{"formula": "Hf₅ZrSn₆ intermetallic", "sg": "Immm, orthorhombic", "xc": "ML-r²SCAN", "lowest principal unscreened plasma frequency [eV]": 3.7}
{"formula": "KSmSiS4", "sg": "P212121", "case": "Sm on K's site, in the growth that favours it most", "xc": "ML-r2SCAN+rVV10 with HSE06 band edges", "remark": "further charges may be stable", "defect formation energy at the valence band maximum (q = -1) [eV]": 6.9}
{"formula": "AlLaSi₃ (aluminum lanthanum silicide)", "sg": "Cmcm, orthorhombic", "xc": "ML-r²SCAN", "product of resistivity and electron mean free path along the least favourable axis [×10⁻¹⁶ Ω m²]": 36}
{"formula": "VMo6O4F25", "sg": "P1", "xc": "ML-r2SCAN+U+rVV10 and HSE06", "IR intensity summed over all modes [km/mol]": 14576}
{"formula": "Ca₂Ir₄InSn intermetallic", "sg": "P3̄m1, trigonal", "xc": "ML-r²SCAN", "average sound velocity [km s⁻¹]": 2.3}
{"formula": "La₂Au₂Bi₃ intermetallic", "sg": "C2/m, monoclinic", "xc": "ML-r2SCAN+rVV10", "ratio of absorption cross-section to particle volume for a small sphere suspended in water at wavelengths of 400 to 700 nm [μm²/μm³]": 13}
{"formula": "Mg₁₂Tl₂₃VO₃₆ (magnesium thallium vanadium oxide)", "sg": "Cccm, orthorhombic", "xc": "ML-r2SCAN+U", "magnetization [T]": 0.01}
{"formula": "Y₂RuPt₃Mg₄ intermetallic", "sg": "P4̄m2, tetragonal", "xc": "ML-r²SCAN", "LSPR quality factor −ε′/ε″ (λ = 633 nm)": 0.4}